Learned estimates of DFT results for real and hypothetical materials (not calculations):

Task: estimate the ML-r2SCAN result for tetragonal Al2Zn2Sc (I4/mmm, No. 139) (remark: without LO-TO splitting).
Answer: highest phonon wavenumber at q = 0 (without LO–TO splitting) 342 cm^-1

Task: estimate the ML-r2SCAN+rVV10 result for monoclinic Pd2GaCdI3Cl6 (P2_1/c, No. 14).
Answer: m_e* 4.5 m_0

Task: estimate the ML-r2SCAN result for amorphous SiO2 with a Pb3Al metal gate (remark: a learned potential made the glass).
Answer: rigid work of separation 0.06 J/m^2

Task: estimate the ML-r2SCAN+rVV10 result for a film of AgI(100) (F-43m) on HfO2(111) (P2_1/c) (remark: this method failed a lab check).
Answer: work of separation (WoS) 0.41 J/m^2

Q: What does ML-HSE06 with spin-orbit coupling where it matters, over all directions give for triclinic TiPuS6 (P-1, No. 2) (carriers: electrons)?
A: The m_e* is 4.1 m_0.

Q: What does ML-r2SCAN+rVV10 give for a (011)-oriented orthorhombic SnCdCs2Te4 surface (Fddd, No. 70) (from the bulk band edges)?
A: The ionization energy is 4.43 eV.

Q: What does ML-r2SCAN give for orthorhombic ordered Hf3.5Ti3.5ScN8 (Pnma, No. 62)?
A: The orientation-averaged linear expansion coefficient α(300 K) is 7.1 ppm/°C.

Q: What does ML-r2SCAN give for hexagonal ZnPdNi2Sc4 (P-6, No. 174)?
A: The K_0 is 103 GPa.

Q: What does ML-r2SCAN+U give for the (100) surface of V8Si3O16 (P-4m2)?
A: The ionization energy is 4.61 eV.

Q: What does ML-r2SCAN give for triclinic Nb2Li6O7 (P-1, No. 2)?
A: The m_e* is 1.58 m_0.

Task: estimate the ML-r2SCAN+rVV10 result for La3IrCl3 (I4132).
Answer: intraband plasma frequency 1.26 eV

Q: What does ML-r2SCAN give for Nb7Ru8 (P422)?
A: The shear modulus G is 78 GPa.